These notes report only estimates from a machine-learned model of what the named methods would give, not calculations or measurements. Some random noise has been added.

The ML-predicted r²SCAN+rVV10 work of separation after relaxation for molybdenum disilicide-structured WSi2(001) coated with Al3Sc(111), with chlorine at 13.4 atoms per nm² at the boundary (remark: this method has passed no lab check, and failed one on pairs that react) is about 1.6 J/m2.
Modelling the Ce(001)/anti-CdI2-structured Ta2C(01-12) boundary decorated with 5.3 atoms of sulfur per square nanometre (remark: this method has passed no lab check, and failed one on pairs that react) with ML-predicted r²SCAN+rVV10, one finds that the impurity-modified work of separation is 2.96 J/m2.
The ML-predicted r²SCAN+rVV10 functional places the work of separation for TiAl(101)/fluorite-structured NiSi2(111) with an amount of fluorine equivalent to 0.57 ML between film and substrate (remark: this method has passed no lab check, and failed one on pairs that react) at 0.6 J/m2.
For Ag(001) bonded to ZrO2(001) (tetragonal zirconia type) with 1.4e15 boron atoms per square centimetre in between (remark: not checked against measurements), the ML-predicted DFT-r2SCAN relaxed adhesion energy (work per area to split the interface, minimized over which surface keeps the impurity) is 1.0 J/m2.
Note on the Pb(001)/Sn-terminated 211 MAX-structured Zr2SnC(0001) stack with 10.2 boron atoms per square nanometre between the layers (remark: this method has passed no lab check, and failed one on pairs that react): relaxed work of separation (cost per unit area of detaching the film, with the impurity on the more favourable face) with ML-predicted r²SCAN+rVV10 is about 1.1 J/m2.
Based on ML-predicted DFT-r2SCAN, the interfacial work of separation (both surfaces relaxed, impurity retained by the one that binds it more strongly) for an interface holding fluorine impurities at 6.9e14 cm⁻² between Tl(0001) and delafossite-structured PtCoO2(11-20) (remark: not checked against measurements) is estimated at 1.3 J/m2.
The ML-predicted r²SCAN+rVV10 functional places the relaxed work of adhesion for a layer of Au(111) on a substrate of C40-structured VSi2(0001) with 13.2 atoms of zirconium per square nanometre sandwiched between them (remark: this method has passed no lab check, and failed one on pairs that react) at 3.7 J/m2.
What does ML-predicted DFT-r2SCAN give for the relaxed separation work (lower of the values for leaving the impurity on the film or on the substrate) of a layer of Ag(111) on a substrate of wolframite-structured InTaO4(010) with hydrogen at 13.4 atoms per nm² sandwiched between them (remark: not checked against measurements)? 0.3 J/m2.
For the work of separation (relaxed, with the impurity staying on whichever surface gives the lower energy) for the Ag(111)/spinel-structured MgAl2O4(001) junction incorporating oxygen impurities at 1.4e15 cm⁻² (remark: not checked against measurements), the ML-predicted DFT-r2SCAN value is 0.3 J/m2.
ML-predicted DFT-r2SCAN relaxed work of separation (impurity left on the energetically preferred surface) for W(110) deposited over 7.0e14 sulfur atoms per square centimetre on rock salt-structured HfC(001) (remark: not checked against measurements): 0.6 J/m2.
System: Ag(111) in contact with rock salt-structured ZrN(001) across an interface containing sulfur at 0.40 monolayer coverage (remark: not checked against measurements); functional: ML-predicted DFT-r2SCAN; film-substrate work of separation (including relaxation, with the impurity remaining on the surface where it is more stable): 1.0 J/m2.
For Cu(111) on zircon-structured HfSiO4(100) with 3.8 atoms/nm² of boron where the two meet (remark: not checked against measurements), ML-predicted DFT-r2SCAN gives the work of separation (relaxed separated slabs minus the joined interface, per unit area, with the impurity on its preferred side) as about 0.6 J/m2.
